Estimates for ideal, clean interfaces

Formula, Functional, Remark, Result
YZn(110) (Pm-3m) on a Ta3Al2C(110) (P4132) substrate, ML-predicted r2SCAN+rVV10, -, work of separation (WoS) 3.34 J/m2
Ti2O3(0001) (R-3c) on a WB2(0001) (P63/mmc) substrate, ML-predicted r2SCAN+rVV10, -, work of separation (WoS) 2.89 J/m2
W(100) (Im-3m) on a CaBr2(010) (Pnnm) substrate, ML-predicted r2SCAN+rVV10, this method failed a lab check: work of separation, work of separation (WoS) 0.84 J/m2
film of AgMg(110) on TiB(101), ML-predicted r2SCAN+rVV10, "this method has passed no lab check, and failed one on pairs that react", interfacial cleavage energy 2.68 J/m2
Fm-3m PaN(111) on I4/mcm Hf2Si(211), ML-predicted r2SCAN+rVV10, -, work of separation (WoS) 3.2 J/m2
Co2MnSi(110) (Fm-3m) on a Ta(111) (Im-3m) substrate, ML-predicted r2SCAN+rVV10, -, work of separation (WoS) 4.26 J/m2
RuO2(110) (P42/mnm) on a FeAl3Si2(001) (Pbcn) substrate, ML-predicted r2SCAN+rVV10, -, work of separation (WoS) 4.03 J/m2
MgAu(111) (Pm-3m) on a ScAs(100) (Fm-3m) substrate, ML-predicted r2SCAN+rVV10, -, work of separation (WoS) 1.34 J/m2
In(001) (I4/mmm) on a Bi2O2Se(103) (I4/mmm) substrate, ML-predicted r2SCAN+rVV10, this method failed a lab check: work of separation, work of separation (WoS) 0.67 J/m2
Ta2Si(112) (I4/mcm) on a PtSe2(0001) (P-3m1) substrate, ML-predicted r2SCAN+rVV10, -, work of separation (WoS) 2.08 J/m2
Li(110) (Im-3m) on an YGa2(10-11) (P6/mmm) substrate, ML-predicted r2SCAN+rVV10, -, work of separation (WoS) 1.67 J/m2
Hf3Si2(111) (P4/mbm) on a Mo(110) (Im-3m) substrate, ML-predicted r2SCAN+rVV10, -, work of separation (WoS) 4.45 J/m2